Q: What does ML-DFT (r2SCAN) give for Mg₂CoF₈ in P1̄?
A: The electron effective mass is 26.3 mₑ.

Task: estimate the ML-DFT (r2SCAN) result for the Y impurity in Ag at T = 450 K.
Answer: grain boundary segregation free energy -0.45 eV

Q: What does ML-r2SCAN+rVV10 with HSE06 band edges give for a SiC(110) [F4̄3m]/hexagonal Ba₄Ta₂O₉(0001) heterostructure?
A: The valence band offset ΔEv (positive if lower in Ba₄Ta₂O₉) is -0.62 eV.

Q: What does ML-DFT (r2SCAN) give for H₅BNF in Cmc2₁?
A: The electronic contribution to the dielectric constant from r2SCAN is 2.17.

Q: What does ML-DFT (r2SCAN) give for amorphous 78.8SiO₂-19.4La₂O₃-1.8Al₂O₃ (mol%) (remark: a learned potential made the glass)?
A: The estimated band gap (tail states included) is 4.54 eV.

Q: What does ML-DFT (r2SCAN) give for Ni₃CuAl₅ in R3m?
A: The bulk elastic modulus is 146 GPa.

Q: What does ML-r2SCAN+rVV10 give for AuOBi₃ in Ima2?
A: The plasma frequency is 3.22 eV.

Q: What does ML-DFT (r2SCAN) give for Ca4La2Nb2Si3N12 in Pmn21?
A: The ε(0) is 19.4.

Task: estimate the ML-r2SCAN+rVV10 result for CsRb2Y2InAg2Cl12 in P1.
Answer: electron effective mass 1.57 mₑ

Q: What does ML-DFT (r2SCAN) give for Mn₃Ba on top of a-SiO₂ (remark: a learned potential made the glass; this method failed a lab check)?
A: The effective work function is 2.87 eV.

Task: estimate the ML-DFT (r2SCAN) result for RaSr₂MgSi₂O₈ in P3̄m1.
Answer: bulk elastic modulus 113 GPa

Task: estimate the ML-hybrid DFT (HSE06) result for LaTiSbO₆(115̄) surface in P2/m (from the bulk band edges).
Answer: ionization energy 8.09 eV